The numbers that follow are not calculations or measurements: all are machine-learned estimates of what the specified method would give. Some random noise has been added.

As for a layer of W(110) on a substrate of Nb2C(0001) (anti-CdI2 structure) with 7.1e14 F atoms per square centimetre sandwiched between them (remark: this method has passed no lab check, and failed one on pairs that react), the work of separation (relaxed separated slabs minus the joined interface, per unit area, with the impurity on its preferred side) with ML-estimated r2SCAN+rVV10 comes out at about 1.6 J/m².
Estimated relaxed film-substrate work of separation for the Cu(111)/NiGe(210) (MnP structure) interface after the addition of a sheet density of 1.2e15 Cl atoms per cm² (remark: this method has passed no lab check, and failed one on pairs that react) (ML-estimated r2SCAN+rVV10): about 0.9 J/m².
For a layer of Pd(111) on a substrate of Hf-ended SrHfO3(101) (orthorhombic perovskite structure) with P at 3/4 monolayer coverage sandwiched between them (remark: not checked against measurements), the work of separation (relaxed, with the impurity staying on whichever surface gives the lower energy) expected from ML-estimated r2SCAN is 0.1 J/m2.
For Pt(001) on GaPO4(01-12) (berlinite structure) with B impurities at 8.9e14 cm⁻² where the two meet (remark: not checked against measurements), the ML-estimated r2SCAN separation energy per unit area (after relaxation, impurity kept on the side that minimizes the energy) is 1.0 J/m².
The short answer is that the ML-estimated r2SCAN interfacial work of separation for Rh(111) on lithiophosphate-type Li3PO4(110) with 2.6e14 atoms/cm² of H between them (remark: not checked against measurements) is 0.4 J/m².
Method: ML-estimated r2SCAN; property: relaxed interfacial work of separation; structure: CrB-type VB(101) covered first with N at a dose of 2.2e14 cm^-2 and then with Al(111) (remark: not checked against measurements); value: 2.8 J/m².
For the relaxed work of separation (impurity left on the energetically preferred surface) of a layer of Sb(0001) on a substrate of Mo-ended A15-type Mo3Si(001) with an amount of Si equivalent to 1.83 ML sandwiched between them (remark: not checked against measurements), ML-estimated r2SCAN yields 0.26 J/m².
Turning to a film of Bi(0001) on NiSi(210) (MnP structure) with 1/2 ML of N at the interface (remark: not checked against measurements), the ML-estimated r2SCAN work of adhesion (energy per area to part the interface into relaxed surfaces, leaving the impurity where the energy is lower) amounts to 0.9 J/m².
At the ML-estimated r2SCAN+rVV10 level, the relaxed separation energy per unit area for a film of Sn(100) on C49-type TiSi2(010) with C at a coverage of 0.75 ML at the interface (remark: this method has passed no lab check, and failed one on pairs that react) is 1.2 J/m2.
Entry for the Ta(110)/C54-type TiSi2(010) interface after the addition of Cl at a dose of 2.5e14 cm^-2 (remark: this method has passed no lab check, and failed one on pairs that react): ML-estimated r2SCAN+rVV10 relaxed separation energy per unit area = 2.94 J/m2.
Estimated interfacial work of separation for the W(110)/SrO-ended SrTiO3(001) (cubic perovskite structure) boundary decorated with 1.2e15 atoms/cm² of Mn (remark: not checked against measurements) (ML-estimated r2SCAN): 1.4 J/m2.
